Predictions of a model fitted to DFT for possibly hypothetical materials (not calculations):

According to ML-r²SCAN, a (010) slab of F1 Ge1 O1 Tl1 in #33 has an ionisation energy of 5.1 eV.
According to ML-r²SCAN+rVV10, a (11-20) slab of O1 Se4 Zn5 in #160 has an ionisation energy of 6.0 eV.
At the ML-r²SCAN level, Al1 Cs1 Te2 in #140 shows an elastic shear modulus of 11 GPa.
According to ML-HSE06 + spin-orbit coupling, In0.4375Al0.5625As/In0.625Al0.375As0.625P0.375 on GaSb(001) (remark: this method failed a lab check) has a conduction band offset of In0.625Al0.375As0.625P0.375 with respect to In0.4375Al0.5625As of -0.1 eV.
At the ML-r²SCAN level, a (001) slab of Bi6 Cd1 O20 V4 in #2 shows an ionisation energy of 6.7 eV.
At the ML-GGA-PBEsol level, C16 Hf8 Nb7 Sc1 in #2 shows a predicted band-gap energy of 0.0 eV.
At the ML-r²SCAN+rVV10 with HSE06 band edges level, Ga2O3 (0001) (corundum type) covered by Rh (001) shows an n-SBH of 1.9 eV.
At the ML-r²SCAN level, the Co/6H-SiC (000-1) interface shows an interfacial energy of 2.5 J/m2.